# Machine-learning estimates for possibly hypothetical materials

We ran ML-DFT-r2SCAN on Pb(OH)Br (space group Pnma) and found that its highest longitudinal phonon frequency at gamma is 3609 cm-1.
When Ba(OH)F (space group P212121) is calculated with ML-DFT-r2SCAN, the highest longitudinal phonon frequency at gamma is 3570 cm-1.